Machine-learning estimates for materials that may not exist.

With ML-r2SCAN+rVV10, we obtain for bilayer Al2S3 (remark: this method failed a lab check) a reversible work of separation per unit interface area of 0.32 J m⁻².